# ML estimates for materials that may not exist (not first-principles results)

With ML-r2SCAN, we obtain for an amorphous SiO2/HfO2 gate stack with 75% Ce–25% Tl oxide dipole layer (remark: a learned potential made the glass; this method failed a lab check; the HfO2 is largely crystalline) a threshold shift of -0.573 V. With an ML model of a learned potential, we obtain for a-Si0.6Mg0.25Y0.15O0.908N0.511 a density of 3.21 g/cm³. With ML-HSE06, we obtain for a-Si0.52La0.34Ta0.14O1.358N0.361 (remark: a learned potential made the glass) an estimated gap with tail states of 4.25 eV. Calculations on C10 Co1 F16 O10 [#2] with ML-r2SCAN+U+rVV10 yield a hole mass of 24.2 m_e. With ML-r2SCAN, we obtain for largely disordered Sr3Cr on a-Al2O3, interfacial oxygen 2 nm⁻² (remark: a learned potential made the glass; this method failed a lab check) an effective work function of 3.14 eV. With ML-r2SCAN+rVV10, we obtain for amorphous 35.1In2O3-64.9MgO (mol%) (remark: a learned potential made the glass) a formation energy of -2.22 eV/atom. Calculations on RuGa/ZnO(10-10) with ML-r2SCAN yield an interface energy of 1.27 J/m². With ML-RPBE, we obtain for a (114)-oriented surface of Pt7 Ta1 [#139] an adsorption energy of H by RPBE of -0.39 eV.